Estimates for ideal, clean interfaces

According to ML-r2SCAN+rVV10, Mg2Si(111) (Fm-3m) on top of ZnSe(111)A (F-43m) has a work of separation of 1 J/m².
At the ML-r2SCAN+rVV10 level, MoP(10-11) (P-6m2) on top of Ni3Si(111) (Pm-3m) shows a work of separation of 4.1 J/m².
According to ML-r2SCAN+rVV10, ThNi2(0001) (P6/mmm) on top of Y2SiO5(10-1) (C2/c) (remark: this method failed a lab check: work of separation) has a work of separation of 1.1 J/m².
According to ML-r2SCAN+rVV10, ZrRu(111) (Pm-3m) on top of ThCu2P2(0001) (P-3m1) (remark: this method failed a lab check: work of separation) has a work of separation of 3 J/m².
At the ML-r2SCAN+rVV10 level, BaTe(100) (Fm-3m) on top of CeO2(110) (Fm-3m) shows a work of separation of 0.6 J/m².
At the ML-r2SCAN+rVV10 level, CoGe(100) (C2/m) on top of ZrRh3(111) (Pm-3m) shows a work of separation of 3.8 J/m².
At the ML-r2SCAN+rVV10 level, KHoS2(10-14) (R-3m) on top of Bi2GeO5(110) (Cmc21) shows a work of separation of 0.8 J/m².
At the ML-r2SCAN+rVV10 level, Fm-3m PtSn2(111) on Pm-3m SrTl(110) shows a work of separation of 1.5 J/m².
At the ML-r2SCAN+rVV10 level, I4/mmm WSi2(001) on I4/mmm Rb2HgO2(001) (remark: this method failed a lab check: work of separation) shows a work of separation of 0.4 J/m².
According to ML-r2SCAN+rVV10, NiSi2(111) (Fm-3m) on top of BaMg2As2(0001) (P-3m1) (remark: this method failed a lab check: work of separation) has a work of separation of 1 J/m².
At the ML-r2SCAN+rVV10 level, Na(110) (Im-3m) on top of ZnSiAs2(110) (I-42d) (remark: this method failed a lab check: work of separation) shows a work of separation of 1.2 J/m².
At the ML-r2SCAN+rVV10 level, RuAl(100) (Pm-3m) on top of AlSb(111)A (F-43m) (remark: this method failed a lab check: work of separation) shows a work of separation of 4.4 J/m².